Machine-learning estimates, not calculations

Task: estimate the surrogate HSE result for interstitial Cl next to interstitial F in 4H-SiC (P63mc).
Answer: binding energy (positive if they attract) (Fermi level at the valence band's top) 0.62 eV

Q: What does estimated HSE give for Ba on Hf's site next to K on Hf's site in monoclinic HfO2 (P21/c)?
A: The binding energy (positive if they attract) (between neutral defects) is 1.95 eV.

Q: What does estimated HSE give for the complex formed by substitutional phosphorus and substitutional carbon (PSi–CSi) in diamond cubic Si?
A: The binding energy (positive if they attract) (Fermi level at the conduction band's bottom) is 0.17 eV.